| formula | symmetry | case | method | remark | result |
|---|---|---|---|---|---|
| C2/m CuAl(001)/Cmcm InI(010) stack | - | - | ML-r2SCAN+rVV10 with HSE06 band edges | this method failed a lab check | Schottky barrier height for electrons 0.66 eV |
| amorphous Mg31Al25La23Si21 oxide | - | - | an ML model of a learned potential | - | mass density 3.85 g/cm^3 |
| Mo4TaC2N2 | #194 | (0001) surface plane | ML-r2SCAN meta-GGA | - | E_surf 2.60 J m-2 |
| BaSrYNbO6 | P-1 | - | ML-r2SCAN meta-GGA | - | formation energy -3.39 eV per atom |
| 6H SiC(0001)B/P-3c1 Mg4Nb2O9(0001) junction | - | - | ML-r2SCAN+rVV10 with HSE06 band edges | - | E_v(film) - E_v(substrate) 3.59 eV |
| P2_1/m MoTe2(001) grown on Pnma Pt3Ge2(001) | - | - | ML-r2SCAN+rVV10 | this method failed a lab check | interfacial work of separation 0.77 J m-2 |
| amorphous Lu70Si30 oxynitride with 50% N | - | - | ML-r2SCAN meta-GGA | a learned potential made the glass | static relative permittivity 15.5 |
| W (tungsten) | - | dilute Sc impurity | ML-r2SCAN meta-GGA | - | dissolution energy from the elemental solute 0.17 eV |